| Crystal | Space group | Case | Functional | Remark | Result |
|---|---|---|---|---|---|
| Bi4Se3(0001) on CdF2(110), fit 3 | - | - | ML-r2SCAN+rVV10 with HSE06 band edges | this method failed a lab check | φ_Bn 1.3 eV |
| monoclinic HfCd3O5 | P21/c, no. 14 | - | ML-r2SCAN+rVV10 | - | predicted E_g 1.5 eV |
| trigonal Be25CaTe26 | P3, no. 143 | temperature: 300 | ML-r2SCAN meta-GGA | - | average LTC at 300 K excluding isotope scattering, from r2SCAN Boltzmann transport calculations 22 W m⁻¹ K⁻¹ |
| orthorhombic SiSeS | Cmmm, no. 65 | Cl incorporated on the Se sublattice (ClSe) | ML-r2SCAN+rVV10 with HSE06 band edges | further charges may be stable | (-1/0) CTL above the VBM 2.3 eV |